Estimates for ideal, clean interfaces

We ran ML-predicted r²SCAN+rVV10 on R-3c PrAlO3(11-20) on I41/amd TiO2(101) and found that its work of separation (WoS) is 1.7 J m-2.